# Surrogate-model predictions for possibly hypothetical materials (not first-principles results)

When CsAgCoCl4 in P21/m is calculated with ML-r²SCAN+U+rVV10, the hole mass is 4 m_e.

We ran ML-r²SCAN on the (101) surface of Ba2RbI3 in P21/m and found that its surface energy is 0.2 J/m².

When praseodymium aluminate (PrAlO3) in Pnma is calculated with ML-r²SCAN, the bulk modulus is 200 GPa.

We ran ML-r²SCAN on an isolated Zn impurity in aluminum (Al) in Im-3m and found that its heat of solution from its element is 0.2 eV.

We ran ML-r²SCAN on CaReB4 in Pbam and found that its shear modulus is 186 GPa.

When Ti3AlN(11-20) surface in R-3c is calculated with ML-r²SCAN, the surface energy is 2.4 J/m².

We ran ML-r²SCAN with hybrid band edges on amorphous Nb0.6N0.4O2.5 on GaN (remark: a learned potential made the glass; this method failed a lab check) and found that its electron barrier is 0.9 eV.

When Sc10V7P8 in Pnma is calculated with ML-r²SCAN, the plasma frequency is 1.3 eV.